Crystal	Symmetry	Method	E_f [eV per atom]
Sb6Ge	R-3	ML-r²SCAN	0.1
La8SiAu2	C2/m	ML-r²SCAN	-0.5
SrY3Co8B4Ir8	R3	ML-r²SCAN	-0.4
LiYP4O12	C2/c	ML-r²SCAN	-2.7
Cs2Mn2Ge2Pb3S8	C2/m	ML-r2SCAN+rVV10	-0.8
LaCuZn	P2_1/c	ML-r²SCAN	-0.3
Zr2Ti2Nb4Si3Sb2N2	Cmmm	ML-r²SCAN	-0.9
NbCrPd6	P4/mmm	ML-r²SCAN	-0.3